Estimates for ideal, clean interfaces

## L12 NbRh3(110) grown on hexagonal Ta3AlC2(0001)
ML-estimated r²SCAN+rVV10 results
work of separation: 5.69 J/m²

## hexagonal Ru(10-10) grown on hexagonal MoC(10-10)
ML-estimated r²SCAN+rVV10 results
work of separation: 5.6 J/m²

## orthorhombic IrSi(010) grown on rhombohedral Y6WO12(11-20)
ML-estimated r²SCAN+rVV10 results
remark: this method failed a lab check: work of separation
work of separation: 1.43 J/m²

## B-terminated AlB2(0001) (aluminium diboride structure) covered by Sb(0001)
ML-estimated r²SCAN+rVV10 results
remark: this method has passed no lab check, and failed one on pairs that react
work of separation: 0.51 J/m²